crystal & functional & remark & modulus of elasticity [GPa] \\
\hline
non-crystalline ZrY (atomic ratio Zr:Y = 62:38, density 2.651 g/cm³) & ML-r²SCAN+rVV10 & a learned potential made the glass & 68 \\
Al–Si–Zr–O glass (17 at.% Al, 10.5 at.% Si, 8.7 at.% Zr and 63.8 at.% O) & ML-r²SCAN+rVV10 & a learned potential made the glass & 113 \\
amorphous Zn52In38Sb10 oxide & ML-r²SCAN+rVV10 & a learned potential made the glass & 102 \\
Si–B–Ti–O glass (16 at.% Si, 13.9 at.% B, 5.7 at.% Ti and 64.3 at.% O) & ML-r²SCAN+rVV10 & a learned potential made the glass & 46.4 \\
non-crystalline ZrWSi (atomic ratio Zr:W:Si = 61:34:5) & ML-DFT-r2SCAN & a learned potential made the glass; the modulus is about 15% above a fully relaxed glass's & 97 \\
Ti–Si–O glass (28 at.% Ti, 5.3 at.% Si and 66.7 at.% O) & ML-r²SCAN+rVV10 & a learned potential made the glass & 108 \\
LaTe glass (atomic ratio La:Te = 13:87) & ML-r²SCAN+rVV10 & a learned potential made the glass & 21.9 \\
Ta–Bi–Ti–Zn–O glass (22.6 at.% Ta, 4.3 at.% Bi, 2.2 at.% Ti, 1.9 at.% Zn and 69.1 at.% O) & ML-r²SCAN+rVV10 & a learned potential made the glass & 87 \\